Predictions of a model fitted to DFT for known or invented materials (not calculations).

Within ML-r²SCAN, LaPd3Au2 (P6/mmm) is found to have a C13 of 97 GPa. Rb2Li7PaSn4P6O30 (P21) was studied in ML-r²SCAN, where its C13 equals 39 GPa. Nb₃Cu₂Bi₂ (No. 139) was studied in ML-r²SCAN, where its C13 equals 30 GPa. Within ML-r²SCAN, Ni₆BAs₂ (No. 189) is found to have a C13 of 165 GPa. Bi₆Te₈Se (No. 153) was studied in ML-r²SCAN+rVV10, where its C13 equals 17 GPa. Within ML-r²SCAN, Mg₂PdSn (No. 12) is found to have a C13 of 45 GPa. Within ML-r²SCAN, Au₃GaAl (No. 11) is found to have a C13 of 89 GPa. Within ML-r²SCAN, Sc4AsPS2 (P2/m) is found to have a C13 of 61 GPa. Y₅Pt₂Sb (No. 140) was studied in ML-r²SCAN, where its C13 equals 58 GPa. Fr₃Mg₃Al₂FeF₁₈ (No. 113) was studied in ML-r²SCAN, where its C13 equals 39 GPa. Within ML-r²SCAN, HfZr₃N₄ (No. 164) is found to have a C13 of 167 GPa. TiV₂N₄ (No. 71) was studied in ML-r²SCAN, where its C13 equals 154 GPa. TiCo₂SiSc (No. 107) was studied in ML-r²SCAN, where its C13 equals 110 GPa. Within ML-r²SCAN, La2Y3Ge18Pd7 (Pm) is found to have a C13 of 69 GPa. HgBeTe₂ (No. 115) was studied in ML-r²SCAN+rVV10, where its C13 equals 41 GPa. Ga₂SbPPd₁₂ (No. 123) was studied in ML-r²SCAN, where its C13 equals 152 GPa.